Estimates for ideal, clean interfaces

P63/mmc Mg(0001) on C2/m MgV2O6(001) by surrogate r2SCAN+rVV10 (remark: this method failed a lab check: work of separation) -> separation work 1.2 J/m^2
PdTe (10-10) (P6_3/mmc)/CsPbCl3 (110) (Pm-3m) interface by surrogate r2SCAN+rVV10 (remark: this method failed a lab check: work of separation) -> separation work 0.3 J/m^2
YB4 (001) (P4/mbm)/CoPt (001) (P4/mmm) interface by surrogate r2SCAN+rVV10 -> separation work 5.2 J/m^2
TiSe (10-10) (P6_3/mmc)/ZnAl2S4 (110) (Fd-3m) interface by surrogate r2SCAN+rVV10 (remark: this method failed a lab check: work of separation) -> separation work 0.9 J/m^2
Au2O3 (010) (Fdd2)/MgSc2S4 (110) (Fd-3m) interface by surrogate r2SCAN+rVV10 -> separation work 1.6 J/m^2
NdMg2 (110) (Fd-3m)/Pt2Ge3 (100) (Pnma) interface by surrogate r2SCAN+rVV10 -> separation work 3 J/m^2
Rh (100) (Fm-3m)/Ta2N (0001) (P-31m) interface by surrogate r2SCAN+rVV10 -> separation work 7 J/m^2
Ti3Ge (101) (I-4)/HfZrO4 (10-2) (P2_1) [ferroelectric hafnia (210)] interface by surrogate r2SCAN+rVV10 (remark: this method failed a lab check: work of separation) -> separation work 2.5 J/m^2
HgIn (10-14) (R-3m)/La2O2S (0001) (P-3m1) interface by surrogate r2SCAN+rVV10 (remark: this method failed a lab check: work of separation) -> separation work 0.6 J/m^2
MgB2 (0001) (P6/mmm)/KSmS2 (0001) (R-3m) interface by surrogate r2SCAN+rVV10 (remark: this method failed a lab check: work of separation) -> separation work 0.5 J/m^2
P4/mmm BaNb4O6(100) on Fm-3m ThP(100) by surrogate r2SCAN+rVV10 -> separation work 2.4 J/m^2
Ag (100) (Fm-3m)/Fe3O4 (110) (Fd-3m) interface by surrogate r2SCAN+rVV10 -> separation work 1.3 J/m^2
interface between Zr (0001) and B-terminated HfB2 (0001) (aluminium diboride structure) by surrogate r2SCAN+rVV10 (remark: this method has passed no lab check, and failed one on pairs that react) -> ideal work of separation (W_sep) 7.8 J/m^2
SiO2 (100) (P4_32_12)/La2GeI2 (0001) (R-3m) interface by surrogate r2SCAN+rVV10 -> separation work 0.5 J/m^2
ZnTiO3 (10-14) (R-3)/NaAlF4 (010) (Cmcm) interface by surrogate r2SCAN+rVV10 -> separation work 0.5 J/m^2
P21/m PbTi3O7(001) on R-3m KErS2(0001) by surrogate r2SCAN+rVV10 -> separation work 0.9 J/m^2